Formula	Space group	Functional	Direct contribution to the absorption coefficient at 589 nm [per μm]
BaAs2O4	Pmm2	ML-r2SCAN+rVV10 shifted to the HSE06 gap	0
Cs2LiBiBr6	Fm-3m	ML-r2SCAN+rVV10 shifted to the HSE06 gap	0
Ba5Ca2MgSe8	P2_1	ML-r2SCAN+rVV10 shifted to the HSE06 gap	0
Li3BP2O8	C2/c	ML-r2SCAN shifted to the HSE06 gap	0
CoSn(NO4)2	I4_1/amd	ML-r2SCAN+U shifted to the HSE06 gap	0
Cs4Rb2Cd3H6Br6	Ama2	ML-r2SCAN+rVV10 shifted to the HSE06 gap	0
Nb3O2Cl5	Pnnm	ML-r2SCAN shifted to the HSE06 gap	4
Pa3O7F	Cmmm	ML-r2SCAN shifted to the HSE06 gap	0
Sr7HfAs6	Pbcn	ML-r2SCAN shifted to the HSE06 gap	5
Pb3O2(SeO3)	Cmc2_1	ML-r2SCAN+rVV10 shifted to the HSE06 gap	0
Co2EuReO6	P2_1/c	ML-r2SCAN+U shifted to the HSE06 gap	17
MnGaSi	C2/c	ML-r2SCAN shifted to the HSE06 gap	20